{"compound": "Ni3PoO6", "space_group": "R3", "method": "ML-r2SCAN+U", "remark": "without LO-TO splitting", "highest Γ-point phonon frequency [1/cm]": 596}
{"compound": "Sc6PtCd5", "space_group": "Immm", "system": "(121) face", "method": "ML-DFT (r2SCAN)", "work function φ [eV]": 3.66}